Estimates, from a fitted model

Columns: ML-estimated indentation hardness [GPa]; ML-estimated formation enthalpy [eV/atom]; ML-estimated bulk modulus B [GPa]; ML-estimated heat conductivity [W/(cm K)]
EuCo₂Sn₂, 3.91 -0.36 67 0.130
Fe₀.₁₅Os₀.₈₅, 6.3 0.01 373 0.61
NiTe₂Se₃, 1.90 -0.18 44.8 0.0324
VPO₃, 9.1 -2.4 86 0.055
Sn₄Pd₇, 4.32 -0.62 138 0.181
Ta₂H₀.₈₆₄₈Cl₀.₀₇₅₂, 7.7 -0.18 206 0.244
BeAg2SnSe4, 2.25 -0.42 52 0.0069
Ta0.88V0.12C, 35.1 -0.70 341 0.263
ZrV₂Si₂, 11.2 -0.72 153 0.226
MoAg₄, 1.94 0.27 120 0.234
NaFeSi, 4.41 -0.15 52 0.069
LaGa₂GePt₂ (space group I4/mmm, #139), 5.1 -0.9 136 0.141
Zr7Co6, 5.4 -0.38 133 0.217
Nb2NiAu, 6.4 -0.23 201 0.178
HfTaNbVWC₅, 24.5 -0.62 300 0.143
Ba₂Li₄CeSiGe₂, 2.89 -0.53 35.9 0.0110